Learned estimates of DFT results for real and hypothetical materials (not simulated directly):

ML-r2SCAN predicts that W(TaO$_3$)$_2$ [No. 14] has a κ$_{min}$ of 1.33 W/(m·K).
ML-r2SCAN predicts that Hf$_6$In$_2$N [No. 225] has a magnetic moment per atom of 0.001 μ_B/atom.
ML-r²SCAN+rVV10 with HSE06 band edges predicts that Zn on Tb's site in CsTbZnSe3 [Cmcm] (in the growth that favours it most) (remark: further charges may be stable) has a formation energy (charge 0, Fermi level at VBM) of 1.26 eV.
ML-HSE06 predicts that a native sulfur interstitial in AgNa$_2$PS$_4$ [No. 31] (remark: further charges may be stable) has a (+/0) charge transition level below the CBM of 2.92 eV.
ML-r2SCAN gives Zr$_9$NbSi$_7$Ge$_6$ [No. 189] a reflectance at 650 nm of 51.4 %.
ML-r²SCAN+rVV10 gives Mg$_3$Ga$_6$As$_8$ [No. 111] a hydrostatic pressure coefficient of the energy gap of 91 meV/GPa.
ML-r2SCAN predicts that Sc$_3$CSe$_2$ [No. 71] has a D(E$_F$) of 0.354 per eV per atom.
ML-r2SCAN gives Ag$_2$Sb$_4$O$_{11}$ [No. 161] a hole effective mass in the ab plane of 13.1 m₀.